ML-r2SCAN+rVV10 predicts that a (001)-oriented Rb2VSe3 surface (Fmmm, No. 69) has a VBM depth below vacuum of 3.68 eV.
ML-DFT (r2SCAN) gives BeGaSbS (P3m1, No. 156) a K_0 of 66 GPa.
ML-DFT (r2SCAN) predicts that Sc2MoPd9 (P4/mmm) has a free-carrier plasma frequency of 2.67 eV.
ML-r2SCAN+rVV10 gives the LaSeF(0001)/hexagonal CdS(11-20) interface (remark: this method failed a lab check) a work of separation of 0.63 J/m2.